Estimates for ideal, clean interfaces

crystal	theory	remark	work of separation [J/m²]
B2 PrHg (100)/monoclinic Ta₂Te₃ (20-1) stack	ML-predicted r2SCAN+rVV10	-	1.62
Pm-3m KMgF3(110) on Pnma Bi2S3(100)	ML-predicted r2SCAN+rVV10	-	0.45
D019 Ti₃Al (20-21)/cubic AlAs (110) stack	ML-predicted r2SCAN+rVV10	this method failed a lab check: work of separation	2.32
cubic HfRu (110)/orthorhombic Hf₃AlN (010) stack	ML-predicted r2SCAN+rVV10	-	4.73
cubic ZnTe (110)/trigonal BaMg₂Bi₂ (0001) stack	ML-predicted r2SCAN+rVV10	-	0.51
face-centered cubic Ac (111)/rhombohedral InSe (0001) stack	ML-predicted r2SCAN+rVV10	this method failed a lab check: work of separation	1.57
orthorhombic Zn₂SnO₄ (100) [spinel (110)]/rhombohedral RbIO₃ (11-20) stack	ML-predicted r2SCAN+rVV10	-	1.01
tetragonal V₈N (100)/skutterudite IrAs₃ (110) stack	ML-predicted r2SCAN+rVV10	this method failed a lab check: work of separation	3.77
R3m MoS2(0001) on Pm-3m PbTiO3(110)	ML-predicted r2SCAN+rVV10	-	0.34
Ir (111)–NbC (001) (rock salt structure) interface	ML-predicted r2SCAN+rVV10	this method has passed no lab check, and failed one on pairs that react	3.48
Fm-3m CoSi2(111) on I41/a AgTcO4(112)	ML-predicted r2SCAN+rVV10	this method failed a lab check: work of separation	2.01
Al₃Sc (111)–OsB₂ (110) (ruthenium diboride structure) interface	ML-predicted r2SCAN+rVV10	this method has passed no lab check, and failed one on pairs that react	3.28